Estimated by a model fitted to DFT

Q: What does ML-predicted r2SCAN+rVV10 give for Zr (0001) covered by YGa2 (10-11)?
A: The work of separation is 2.9 J/m².

Task: estimate the ML-predicted r2SCAN+rVV10 result for RbLuO2 (0001) covered by TiO2 (110) [P42/mnm].
Answer: work of separation 0.58 J/m²

Q: What does ML-predicted r2SCAN+rVV10 give for NaNO3 (0001) covered by AlB2 (0001) (remark: this method failed a lab check: work of separation)?
A: The work of separation is 3.1 J/m².

Q: What does ML-predicted r2SCAN+rVV10 give for TiTe2 (0001) covered by TaGe2 (10-10)?
A: The work of separation is 1.13 J/m².

Task: estimate the ML-predicted r2SCAN+rVV10 result for Bi(0001) on Ti-ended Ti2GaC(0001) (211 MAX structure) (remark: this method has passed no lab check, and failed one on pairs that react).
Answer: work of separation 2.2 J/m²

Q: What does ML-predicted r2SCAN+rVV10 give for CuGaO2 (01-12) covered by Sr2NI (11-20)?
A: The work of separation is 1.2 J/m².

Q: What does ML-predicted r2SCAN+rVV10 give for DyNiSb (100) covered by ScNiBi (100)?
A: The work of separation is 2.85 J/m².

Task: estimate the ML-predicted r2SCAN+rVV10 result for P6/mmm YbSi2(11-21) on P63/mmc NiSb(0001).
Answer: work of separation 3.1 J/m²

Task: estimate the ML-predicted r2SCAN+rVV10 result for cubic La (100) covered by AuSn (0001).
Answer: work of separation 3.23 J/m²

Task: estimate the ML-predicted r2SCAN+rVV10 result for KAgO (101) covered by Zr (10-11) (remark: this method failed a lab check: work of separation).
Answer: work of separation 2.23 J/m²

Q: What does ML-predicted r2SCAN+rVV10 give for P-62m TaN(11-20) on Fddd TiSi2(010)?
A: The work of separation is 2.44 J/m².

Q: What does ML-predicted r2SCAN+rVV10 give for As (0001) covered by TiIr3 (111)?
A: The work of separation is 2.38 J/m².